RhPb2 on H-terminated diamond(111)
functional: ML-r²SCAN with HSE06 band edges
remark: this method failed a lab check
n-type SBH: 4.78 eV

Sn21SrH2F48 in P31m
functional: ML-DFT (r2SCAN)
direction-averaged coefficient of linear thermal expansion (CLTE) at 300 K: 23.4 ppm/°C

ZrCuNaSe3 (010) in Cmcm
functional: ML-DFT (r2SCAN)
IP: 3.15 eV

ZnLuF5 (131) in C2/c
functional: ML-DFT (r2SCAN)
IP: 8.43 eV

β-Al0.5In0.25Ga1.25O3/β-Al0.5Ga1.5O3 on β-Al0.5Ga1.5O3(010)
functional: an ML model of a dielectric-dependent hybrid + spin-orbit coupling
remark: this method failed a lab check
conduction band offset of β-Al0.5Ga1.5O3 with respect to β-Al0.5In0.25Ga1.25O3: 0.29 eV

yttrium disilicide (110) in I4_1/amd
functional: ML-DFT (r2SCAN)
work function Φ: 3.84 eV

melt-quenched amorphous La2O3-TeO2-HfO2 (molar ratio 47.1:36.8:16.2)
functional: ML-DFT (r2SCAN)
remark: a learned potential made the glass
ε(0): 21.0

cubic TaN(100) on orthorhombic BaTiO3(010)
functional: ML-r²SCAN+rVV10 with HSE06 band edges
remark: this method failed a lab check
n-type SBH: 0.19 eV